ML-r²SCAN predicts that Cs2ZrTe3O12 [No. 166] has a formation enthalpy of -1.79 eV per atom. ML-r²SCAN gives Lu2AgPO2 [No. 156] a formation enthalpy of -2.45 eV per atom. ML-r2SCAN+rVV10 predicts that Zr7Ti2Bi4Sb6 [No. 8] has a formation enthalpy of -0.66 eV per atom. ML-r2SCAN+rVV10 gives Sn2OTe [No. 92] a formation enthalpy of -0.73 eV per atom.